Estimates from a network trained on simulations for real and hypothetical materials (not first-principles results).

ML-r²SCAN gives orthorhombic barium calcium cobalt oxide (Ba12Ca8Co5O30) in Fdd2 an average volume per atom of 15.6 Å3/atom. ML-r²SCAN+rVV10 gives trigonal Nd-In-Bi compound NdInBi2 in P3 an average volume per atom of 31.2 Å3/atom. ML-r²SCAN+rVV10 gives monoclinic bismuth arsenide (Bi17As2) in C2/m an average volume per atom of 33.8 Å3/atom. ML-r²SCAN predicts that orthorhombic La6Th10Cu2Sn6P in Pnnm has an average volume per atom of 30.4 Å3/atom. ML-r²SCAN predicts that tetragonal Sr-Ga-In compound Sr3Ga2In in I-42m has an average volume per atom of 31.9 Å3/atom. ML-r²SCAN predicts that Ir3Cu in P-6c2 has an average volume per atom of 13.7 Å3/atom. ML-r²SCAN+D4 predicts that orthorhombic Ge4S9 in Pmn2_1 has an average volume per atom of 26.5 Å3/atom. ML-r²SCAN+rVV10 predicts that tetragonal Gd-Cu-Ga compound GdCuGa3 in I4mm has an average volume per atom of 17.6 Å3/atom.